Surrogate-model predictions

When the lanthanum-nitrogen pair (La_{Si}–N_{Si}) in β-Si3N4 (space group P63/m) is calculated with estimated HSE06, the binding energy Eb (energy cost of separating the pair) for La_{Si}⁻¹ + N_{Si}⁻⁴ -> (La_{Si}-N_{Si})⁻⁵ is -0.07 eV.
When the lutetium-vacancy pair (Lu_{Hf}–V_{O}) in HfO2 (space group Pca21) is calculated with ML-estimated HSE06, the binding energy Eb (energy cost of separating the pair) for neutral defects is 3.82 eV.
When La migration by the interstitial mechanism in BN (space group F-43m) (zinc-blende, charge +3) is calculated with surrogate r2SCAN, the migration barrier is 2.97 eV.
When the lithium-phosphorus pair (Li_{Ge}–P_{Ge}) in Ge is calculated with ML-predicted HSE06, the binding energy Eb (energy cost of separating the pair) for Li_{Ge}⁻³ + P_{Ge}⁺¹ -> (Li_{Ge}-P_{Ge})⁻² is 1.3 eV.
When the oxygen-titanium pair (O_{F}–Ti_{Ca}) in α-CaF2 is calculated with estimated HSE06, the binding energy Eb (energy cost of separating the pair) for neutral defects is 3.52 eV.
When the strontium-tungsten pair (Sr_{Zr}–W_{Zr}) in ZrHfO4 (space group Pc) (alloy in an ordered configuration) is calculated with ML-predicted HSE06, the binding energy Eb (energy cost of separating the pair) for Sr_{Zr}⁻² + W_{Zr}⁻¹ -> (Sr_{Zr}-W_{Zr})⁻³ is -0.15 eV.
When interstitial Be next to interstitial Mn in MgO (space group Fm-3m) is calculated with ML-estimated HSE06 (remark: shallow levels aren't counted), the (−1/0) charge transition level above the VBM is 6.32 eV.
When Ag migration by the interstitial mechanism in GaN (space group P63mc) (wurtzite, charge +1) is calculated with surrogate r2SCAN, the migration barrier is 0.65 eV.
When the tungsten-vacancy pair (W_{Cd}–V_{Te}) in CdTe is calculated with ML-HSE06 (remark: shallow levels aren't counted), the (+2/+3) charge transition level above the VBM is 0.29 eV.
When lanthanum hopping between interstitial positions in Si (+1 charge state) is calculated with surrogate HSE06, the migration barrier is 1.5 eV.
We ran estimated HSE06 on an aluminum divacancy (V_{Al}–V_{Al}) in rhombohedral AlLaO3 (remark: shallow levels aren't counted) and found that its (−6/−4) charge transition level above the VBM is 1.74 eV.
When a vacancy of Ge next to a vacancy of Ge in α-quartz GeO2 (space group P3121) is calculated with ML-estimated HSE06, the binding energy Eb (energy cost of separating the pair) for V_{Ge}⁻¹ + V_{Ge}⁰ -> (V_{Ge}-V_{Ge})⁻¹ is 2.45 eV.
We ran ML-HSE06 on the aluminum-chlorine pair (Al_{Ti}–Cl_{i}) in rutile TiO2 (remark: shallow levels aren't counted) and found that its (0/+1) charge transition level above the VBM is 0.5 eV.
When As migration by the vacancy mechanism in SiC (space group F-43m) (3C, on C's site, paired with a vacancy of C, charge +1) is calculated with surrogate r2SCAN, the migration barrier is 4.86 eV.
We ran ML-estimated HSE06 on the antimony-scandium pair (Sb_{Al}–Sc_{Al}) in AlN (remark: shallow levels aren't counted) and found that its (+1/+2) charge transition level above the VBM is 3.5 eV.
We ran estimated HSE06 on the rhenium-nickel pair (Re_{Al}–Ni_{i}) in alpha-Al2O3 (space group R-3c) (remark: shallow levels aren't counted) and found that its (−1/0) charge transition level above the VBM is 6.37 eV.
We ran ML-HSE06 on La on Zr's site next to Lu on Si's site in ZrSiO4 (space group I41/amd) (remark: shallow levels aren't counted) and found that its (0/+1) charge transition level above the VBM is 0.41 eV.
When the cadmium-silicon pair (Cd_{Zn}–Si_{Ga}) in ZnGaInO4 (space group P2/m) (alloy in an ordered configuration) is calculated with ML-HSE06, the binding energy Eb (energy cost of separating the pair) for Fermi energy at the valence band edge is -0.07 eV.
When the chlorine-zirconium pair (Cl_{O}–Zr_{In}) in cubic In2O3 is calculated with estimated HSE06, the binding energy Eb (energy cost of separating the pair) for Cl_{O}⁺¹ + Zr_{In}⁺¹ -> (Cl_{O}-Zr_{In})⁺² is -0.59 eV.
We ran surrogate HSE06 on interstitial Be next to interstitial H in α-quartz SiO2 (space group P3221) and found that its binding energy Eb (energy cost of separating the pair) for Be_{i}⁺² + H_{i}⁺¹ -> (Be_{i}-H_{i})⁺³ is -1.71 eV.
We ran surrogate HSE06 on iron hopping between interstitial positions in ordered zinc-blende GaInAs2 (neutral) and found that its migration barrier is 0.32 eV.
We ran ML-predicted HSE06 on B on Ga's site next to Zr on Ga's site in zinc-blende GaAs (space group F-43m) and found that its binding energy Eb (energy cost of separating the pair) for B_{Ga}⁰ + Zr_{Ga}⁺¹ -> (B_{Ga}-Zr_{Ga})⁺¹ is 0.03 eV.
When the cadmium-phosphorus pair (Cd_{Zr}–P_{O}) in monoclinic ZrO2 (space group P21/c) is calculated with estimated HSE06, the binding energy Eb (energy cost of separating the pair) for Cd_{Zr}⁻² + P_{O}⁻¹ -> (Cd_{Zr}-P_{O})⁻³ is -0.02 eV.
When the lanthanum-manganese pair (La_{Ga}–Mn_{i}) in GaP is calculated with ML-estimated HSE06 (remark: shallow levels aren't counted), the (0/+1) charge transition level below the CBM is 0.89 eV.